Within ML-r2SCAN+rVV10, C5H5ClAs4 in Cmce, #64 is found to have an electron effective mass of 1.33 m_e.
Within ML-r²SCAN, GaO5SrTa in C2/c, #15 (temp. 300 K) is found to have an isotopically pure lattice thermal conductivity of 4.2 W/(m K).
hexagonal LaGa2(0001) covered by cubic LaTe(100) was studied in ML-r2SCAN+rVV10 (remark: this method failed a lab check), where its work of separation equals 1.59 J/m².
NiPt3VW in Pmmn, #59 was studied in ML-r²SCAN, where its formation energy equals -0.40 eV/atom.
Within ML-r2SCAN+rVV10, zinc-blende ZnTe(100) covered by cubic SrSe(100), coincidence cell 2 (remark: this method failed a lab check) is found to have a work of separation of 0.62 J/m².
Within ML-r2SCAN+rVV10 with HSE06 band edges, the trigonal Ag2BaS2(10-11)/cubic InP(110) interface is found to have a valence offset (film less substrate) of -0.28 eV.
Within ML-r²SCAN, Ni–Ta–B glass (53 at.% Ni, 24 at.% Ta and 23 at.% B) (remark: a learned potential made the glass; the modulus is about 15% above a fully relaxed glass's) is found to have a Young's modulus of 179 GPa.
Within ML-r2SCAN+rVV10, Ga–Ge–Te glass (18 at.% Ga, 53 at.% Ge and 29 at.% Te) (remark: a learned potential made the glass) is found to have a density of 5.38 g/cm³.
H18OSSn20 in P2_1, #4 was studied in ML-r2SCAN+rVV10, where its hole mass equals 1.03 m_e.
In2S8Zn5 (100) in I-4m2, #119 was studied in ML-r²SCAN, where its ionization potential equals 6.39 eV.
Within ML-r2SCAN+rVV10, InSiHfOx glass (In:Si:Hf = 87:10:3) (remark: a learned potential made the glass) is found to have a density of 6.57 g/cm³.
SiBPOx glass (Si:B:P = 78:15:7) was studied in ML-r2SCAN with HSE06's shift (remark: a learned potential made the glass; this method failed a lab check), where its predicted Tauc gap equals 8.13 eV.